Surrogate-model predictions

monoclinic hafnium(IV) oxide [P2₁/c, no. 14], Zr–Cr complex (Zr_Hf–Crᵢ)
functional: ML-predicted HSE06 hybrid DFT
remark: shallow levels aren't counted
transition level above valence band (+4/+3): 1.11 eV